Machine-learning estimates, not calculations

1. trigonal ZrTe2(0001)/orthorhombic Fe3Al2Si4(010): estimated r2SCAN+rVV10 work per unit area to separate the interface into two free surfaces 1 J/m²
2. tetragonal Hf2Si(101)/rhombohedral NaYS2(0001): estimated r2SCAN+rVV10 (remark: this method failed a lab check: work of separation) work per unit area to separate the interface into two free surfaces 0.8 J/m²
3. orthorhombic CaH2(001)/cuprite Cu2O(111): estimated r2SCAN+rVV10 work per unit area to separate the interface into two free surfaces 1.3 J/m²
4. full-Heusler Co2FeGa(111)/α-Tl(10-11): estimated r2SCAN+rVV10 work per unit area to separate the interface into two free surfaces 2.3 J/m²
5. P63/mmc Mg(10-10) on R-3m Ba3P2O8(01-15): estimated r2SCAN+rVV10 (remark: this method failed a lab check: work of separation) work per unit area to separate the interface into two free surfaces 0.9 J/m²
6. I4/mcm Ir3Si(101) on Pm-3m TiIr3(100): estimated r2SCAN+rVV10 work per unit area to separate the interface into two free surfaces 5.7 J/m²
7. rock-salt NbN(100)/rhombohedral RbSmSe2(0001): estimated r2SCAN+rVV10 (remark: this method failed a lab check: work of separation) work per unit area to separate the interface into two free surfaces 0.3 J/m²
8. Nb(110) on Nb2O5(100) (B-type pentoxide structure): estimated r2SCAN+rVV10 (remark: this method failed a lab check: a work of adhesion's change between two substrates) reversible work per unit area to separate the interface into two free surfaces 3 J/m²
9. Pm-3m LaCd(100) on I4/mcm Ta2Ni(211): estimated r2SCAN+rVV10 work per unit area to separate the interface into two free surfaces 2.8 J/m²
10. P63/mmc V2AlC(0001) on I4/m Ti5Se4(110): estimated r2SCAN+rVV10 work per unit area to separate the interface into two free surfaces 2.5 J/m²
11. rhombohedral PtTe(0001)/orthorhombic RuSb2(101): estimated r2SCAN+rVV10 (remark: this method failed a lab check: work of separation) work per unit area to separate the interface into two free surfaces 1.1 J/m²
12. tetragonal Pd4S(100)/tetragonal Ta2B(101): estimated r2SCAN+rVV10 work per unit area to separate the interface into two free surfaces 4.9 J/m²
13. fcc Cu(110)/orthorhombic CaSO4(100): estimated r2SCAN+rVV10 (remark: this method failed a lab check: work of separation) work per unit area to separate the interface into two free surfaces 0.6 J/m²
14. rhombohedral Ti2O3(01-12)/SiC(110) [F-43m]: estimated r2SCAN+rVV10 (remark: this method failed a lab check: work of separation) work per unit area to separate the interface into two free surfaces 2.3 J/m²
15. hexagonal Ru(10-11)/cubic ZrN(100): estimated r2SCAN+rVV10 work per unit area to separate the interface into two free surfaces 3.3 J/m²
16. hexagonal NbSi2(10-10)/rhombohedral CaCN2(11-20): estimated r2SCAN+rVV10 (remark: this method failed a lab check: work of separation) work per unit area to separate the interface into two free surfaces 1.2 J/m²